# Approximate values from a learned model for possibly hypothetical materials (not simulated directly)

Task: estimate the ML-r2SCAN+rVV10 result for PuZrS2 (space group R-3m).
Answer: modulus of rigidity (G) 53 GPa

Task: estimate the ML-r2SCAN result for IrGe2Al3 (space group P-3m1).
Answer: modulus of rigidity (G) 38 GPa

Task: estimate the ML-PBEsol result for ErNb2Co2 (space group I4/mmm).
Answer: modulus of rigidity (G) 51 GPa

Q: What does ML-r2SCAN give for CaFeTi2N4 (space group Cmcm)?
A: The modulus of rigidity (G) is 115 GPa.

Q: What does ML-r2SCAN give for Ba2CaZrH2N4 (space group P4/mmm)?
A: The modulus of rigidity (G) is 33 GPa.

Q: What does ML-r2SCAN give for Al2Os2Br3 (space group P-1)?
A: The modulus of rigidity (G) is 13 GPa.

Q: What does ML-r2SCAN give for Sb5O6 (space group P6_3/mcm)?
A: The modulus of rigidity (G) is 17 GPa.

Task: estimate the ML-r2SCAN result for HfZn5 (space group Imm2).
Answer: modulus of rigidity (G) 59 GPa

Task: estimate the ML-r2SCAN result for Cd2Ti3O8 (space group P6_3mc).
Answer: modulus of rigidity (G) 40 GPa

Q: What does ML-r2SCAN give for Zr2Se3 (space group P-1)?
A: The modulus of rigidity (G) is 41 GPa.

Q: What does ML-r2SCAN give for BaSr6Ca6 (space group P6/mmm)?
A: The modulus of rigidity (G) is 7 GPa.

Task: estimate the ML-r2SCAN result for CsRbGa2O4 (space group P-1).
Answer: modulus of rigidity (G) 23 GPa